Machine-learning estimates, not calculations

According to surrogate r²SCAN+rVV10, Y2C(0001) (R-3m) covered by Bi2Ir2O7(111) (Fd-3m) has a work of separation of 5.2 J/m².

At the surrogate r²SCAN+rVV10 level, Ru(0001) (P63/mmc) covered by LiGa(111) (Fd-3m) shows a work of separation of 2.6 J/m².

According to surrogate r²SCAN+rVV10, InI(010) (Cmcm) covered by NdZn(110) (Pm-3m) (remark: this method failed a lab check: work of separation) has a work of separation of 1.2 J/m².

According to surrogate r²SCAN+rVV10, GaS(0001) (P63/mmc) covered by TaSb2(001) (C2/m) (remark: this method failed a lab check: work of separation) has a work of separation of 0.8 J/m².